Machine-learning estimates, not calculations

Tl(0001) coating on HfC(001) (rock salt structure)
functional: ML-estimated r2SCAN+rVV10
remark: this method has passed no lab check, and failed one on pairs that react
work of separation: 1.2 J/m²

Pa-3 PdAs2(110) on F-43m TiPtGe(100)
functional: ML-estimated r2SCAN+rVV10
remark: this method failed a lab check: work of separation
work of separation: 2.2 J/m²

I4/mcm CuAl2(101) on Fm-3m Ag(110)
functional: ML-estimated r2SCAN+rVV10
work of separation: 2 J/m²

hexagonal BaAg₅(101̄0) grown on cubic ZrN(100)
functional: ML-estimated r2SCAN+rVV10
work of separation: 1.5 J/m²

cubic PdCu₃(100) grown on face-centered cubic Au(100)
functional: ML-estimated r2SCAN+rVV10
work of separation: 3.2 J/m²

FeB-type TiB(101) grown on tetragonal TiAl₃(101)
functional: ML-estimated r2SCAN+rVV10
work of separation: 4 J/m²

P42/mnm Bi2MgO6(100) on P63mc CdS(10-10)
functional: ML-estimated r2SCAN+rVV10
work of separation: 1.2 J/m²

cubic HfW₂(100) grown on cubic BaO(100)
functional: ML-estimated r2SCAN+rVV10
remark: this method failed a lab check: work of separation
work of separation: 2 J/m²

tetragonal Hf₂Ge(211) grown on 413 MAX phase AlTi₄N₃(0001)
functional: ML-estimated r2SCAN+rVV10
work of separation: 4.2 J/m²

trigonal Li₂ZrF₆(101̄0) grown on orthorhombic Rb₂P₃(001)
functional: ML-estimated r2SCAN+rVV10
work of separation: 0.2 J/m²

trigonal Tm₂O₂S(0001) grown on rhombohedral Bi₂Te₂Se(0001)
functional: ML-estimated r2SCAN+rVV10
work of separation: 0.3 J/m²

orthorhombic Zr₂Se(010) grown on rhombohedral As(0001)
functional: ML-estimated r2SCAN+rVV10
work of separation: 1.8 J/m²

P-3m1 BaMg2P2(0001) on P63/mmc MoS2(0001)
functional: ML-estimated r2SCAN+rVV10
work of separation: 0.5 J/m²

cubic Mo₃Si(110) grown on tetragonal CuInS₂(101)
functional: ML-estimated r2SCAN+rVV10
remark: this method failed a lab check: work of separation
work of separation: 3 J/m²

tetragonal Zr₂Ni(211) grown on rhombohedral RbLuSe₂(0001)
functional: ML-estimated r2SCAN+rVV10
remark: this method failed a lab check: work of separation
work of separation: 0.3 J/m²

α-Ti₃SiC₂(0001) grown on hexagonal Ru(101̄0)
functional: ML-estimated r2SCAN+rVV10
work of separation: 5.6 J/m²

Tl(0001) coating on Zr-terminated CaZrO₃(010) (orthorhombic perovskite structure)
functional: ML-estimated r2SCAN+rVV10
remark: this method failed a lab check: a work of adhesion's change between two substrates
work of separation: 0.6 J/m²

Fm-3m NaF(100) on P-4m2 InGaSb2(001) [zincblende (100)]
functional: ML-estimated r2SCAN+rVV10
work of separation: 0.4 J/m²

monoclinic TiO(201̄) grown on orthorhombic PdP₂O₆(010)
functional: ML-estimated r2SCAN+rVV10
remark: this method failed a lab check: work of separation
work of separation: 1.7 J/m²

tetragonal NbPd₃(101) grown on hexagonal LaCu₂(101̄1)
functional: ML-estimated r2SCAN+rVV10
work of separation: 3.1 J/m²

hexagonal MgB₂(101̄0) grown on monoclinic Y₂Si₂O₇(010)
functional: ML-estimated r2SCAN+rVV10
remark: this method failed a lab check: work of separation
work of separation: 1.9 J/m²

tetragonal TiH₂(101) grown on tetragonal MnAl(001)
functional: ML-estimated r2SCAN+rVV10
work of separation: 2.9 J/m²

orthorhombic CaTi₂O₄(001) grown on tetragonal FePt(001)
functional: ML-estimated r2SCAN+rVV10
work of separation: 2.8 J/m²

trigonal ZrSe₂(0001) grown on hexagonal K₃Sb(0001)
functional: ML-estimated r2SCAN+rVV10
work of separation: 0.6 J/m²